formula  symmetry  functional  static dielectric constant ε0
TbH2Br  R-3m  ML-r2SCAN and r2SCAN+rVV10  10.2
praseodymium neodymium palladium oxide (Pr3NdPd2O8)  Pm  ML-r2SCAN  20.2
silver hafnium fluoride (Ag2HfF6)  P-62m  ML-r2SCAN  10.9
CuFeSc2O5  P-6m2  ML-r2SCAN  17.3
Gd2OSF2  P63/m  ML-r2SCAN  14.5
Ra2AlVO6  Cmc21  ML-r2SCAN  10.6
SrSO3  R3m  ML-r2SCAN  9.6
BaCaAl2Si2N6  P1  ML-r2SCAN  13.3
Rb6(PO4)2·H2O  C2/c  ML-r2SCAN  7.5
scandium aluminum nitride (ScAl3N4)  Cm  ML-r2SCAN  9.4
C10H10O2  P-1  ML-r2SCAN  3.94
zinc aluminum oxide (Zn4Al6O13)  P4122  ML-r2SCAN  8.9
Ba3Te4O11  P-1  ML-r2SCAN  16.2
manganese hafnium oxide (MnHfO3)  P63cm  ML-r2SCAN+U, with HSE06's ε∞  17.4
Na2BaGeO4  I-42m  ML-r2SCAN  10.2
Al2GaAsSe3  Cm  ML-r2SCAN and r2SCAN+rVV10  9.6
Ag2Cr3Hf4Si3O24  R32  ML-r2SCAN  10.3
Zn3Cr2Se2O17  P31m  ML-HSE06  7.6
Pb3Cd3RuO6(AsO4)2  P321  ML-r2SCANh  20.9
cesium rubidium plutonium oxide (Cs4RbPu3O12)  I4/mmm  ML-r2SCAN  14.0
Gd2TiO5  Pnma  ML-r2SCAN+U, with HSE06's ε∞  15.7
Sr2TiTeO6  Pna21  ML-r2SCAN+U and HSE06  21.1
Na2NpGeTe4  P2/m  ML-r2SCAN and r2SCAN+rVV10  29.3
BaSrY2PF15  Pmmn  ML-r2SCAN  8.6